Learned estimates of DFT results (not calculations).

[ML-DFT-r2SCAN] monoclinic copper cadmium oxide CuCd₅O₆ in #12, (10-1) surface plane: ionization potential = 4.6 eV
[ML-r2SCAN+rVV10] monoclinic F₈O₅Sc₆ in #8, (001) surface plane, from the bulk band edges: ionization potential = 7.8 eV
[ML-r2SCAN on a learned potential's paths] cubic Mg-Sn compound Mg₂Sn in #225, magnesium vacancy diffusion, ion charge: 2, path: the easiest: migration barrier = 0.5 eV
[ML-DFT-r2SCAN] orthorhombic Ba₃Ge₃O₁₅SnTh₂ in #36: estimated band gap = 3.6 eV
[ML-DFT-r2SCAN] monoclinic sodium tungsten oxide Na₄WO₅ in #14, neutral oxygen vacancy defect, O-rich: formation energy = 5.7 eV
[ML-DFT-r2SCAN] a-Fe₆₅Si₁₄P₂₁ (remark: a learned potential made the glass): formation energy = -0.1 eV/atom
[ML-r2SCAN on a learned potential's paths] trigonal barium lanthanum titanium oxide BaLa₄Ti₄O₁₅ in #147, oxygen vacancy diffusion, ion charge: -2, path: the easiest: migration barrier = 0.6 eV
[ML-DFT-r2SCAN] monoclinic AsLa₂LiO₆ in #14: static dielectric constant = 22
[ML-r2SCAN+U+rVV10] orthorhombic lanthanum molybdenum fluoride LaMo₂F₁₁ in #72: shear modulus = 25 GPa
[ML-r2SCAN+rVV10] orthorhombic zirconium tantalum oxide ZrTa₂O₇ in #46: mean electron effective mass = 1.2 electron masses
[ML-DFT-r2SCAN] orthorhombic Mg-Ir-Pt compound MgIrPt₂ in #65: estimated band gap = 0.0 eV
[ML-HSEsol] Ga5In3As8 in P-4: electronic permittivity = 11